Rough figures, taken from calculations and perturbed at random.

What does approximate r²SCAN+rVV10 with HSE06 band edges give for the ΦBp of a Fm3̄m Co₂MnSi (110) contact to Pbam Bi₂Al₄O₉ (010) (remark: this method failed a lab check: a barrier's change between two metals on one substrate)? about 2.76 eV.
What does approximate r²SCAN+rVV10 with HSE06 band edges give for the ΦBp of a Pm3̄m ScAl₃ (100) contact to Fm3̄m Mg₂Sn (111) (remark: this method failed a lab check: a barrier's change between two metals on one substrate)? -0.32 eV.
[approximate r²SCAN with hybrid band edges] The valence-edge offset (hole barrier) for amorphous La0.7Be0.3O1.35 on 4H-SiC (remark: a learned potential made the glass) is 1.60 eV.
Going by approximate r²SCAN with HSE06 band edges, the ΦBp for the ZrO₂–crystalline Zr₃HfC₄ interface, with 2 O/nm² at the interface (remark: a learned potential made the glass; doubtful) should be about 3.8 eV.
In the approximate r²SCAN with HSE06 band edges description of AlP (001) covered by ZrCu₅ (remark: this method failed its lab check), the ΦBp is 1.5 eV.
Using approximate r²SCAN+rVV10 with HSE06 band edges, we find that the ΦBp for ML MoS₂ in contact with Mo (100) (remark: the sheet didn't stay whole; this method failed a lab check: a barrier's change between two contacts, against spectra) is 1.46 eV.
